Nb₂SnCuTe₄ (space group P3̄m1) / ML-r2SCAN / bulk modulus: 67 GPa